Formula	Space group	Method	Result
monoclinic BiPO3F·2H2O	P2_1/c, no. 14	ML-r2SCAN+rVV10	hole mass 2.7 m_e
hexagonal SrTa4O11	P6_322, no. 182	ML-DFT (r2SCAN)	hole mass 4 m_e
PbMoO4	Pnna	ML-DFT (r2SCAN)	hole mass 2.2 m_e
cubic In7Br9	Pa-3, no. 205	an ML model of a calculation of effective masses (r2SCAN on HSE06's structure, without spin-orbit coupling)	mean hole mass 1.4 mₑ
monoclinic Sr2MgZnCd2O9	Cm, no. 8	ML-DFT (r2SCAN)	hole mass 3 m_e
triclinic LiGaMo2O8	P-1, no. 2	ML-r2SCAN+rVV10	hole mass 8 m_e
monoclinic Ag2NiCl6	C2/m, no. 12	ML-r2SCAN+U+rVV10	hole mass 2.6 m_e
monoclinic La2CoZrO6	P2_1/c, no. 14	ML-r2SCAN+U	hole mass 7 m_e
LiScHfZrS6	C2	ML-r2SCAN+rVV10	hole mass 0.8 m_e
Cs4AsPO5	C2	ML-r2SCAN+rVV10	hole mass 5 m_e
monoclinic Rb4HI2Cl	P2/m, no. 10	ML-r2SCAN+rVV10	hole mass 10 m_e
CsCaAl5O9	P21/c	ML-DFT (r2SCAN)	hole mass 11 m_e
monoclinic Sr5Cl2O12	Cm, no. 8	ML-DFT (r2SCAN)	hole mass 7 m_e
monoclinic BaPd2Se4	P2_1/m, no. 11	ML-r2SCAN+rVV10	hole mass 1.5 m_e
C6H4BrGe2N5	Cc	ML-r2SCAN+rVV10	hole mass 7 m_e
TaGa10N2H8Br4	P-1	ML-r2SCAN+rVV10	hole mass 2.8 m_e
tetragonal KSr2Cr2F11	I4/mmm, no. 139	ML-r2SCAN+U	hole mass 32 m_e
rhombohedral Rb2CoU3O12	R-3m, no. 166	ML-DFT (r2SCAN)	hole mass 3 m_e
ZrCl4	P2/c	ML-r2SCAN+rVV10	hole mass 4 m_e
U3MoSe4O20	Cc	ML-DFT (r2SCAN)	hole mass 14 m_e
trigonal SrCrPtO6	P-31c, no. 163	ML-DFT (r2SCAN)	hole mass 3 m_e
K3Sc3NpSe8	R-3m	ML-r2SCAN+rVV10	hole mass 3 m_e
monoclinic C7H4SBr2	P2_1/m, no. 11	ML-r2SCAN+rVV10	hole mass 4 m_e
monoclinic Ge6H16C12Br8O7	P2_1/c, no. 14	ML-r2SCAN+rVV10	hole mass 4 m_e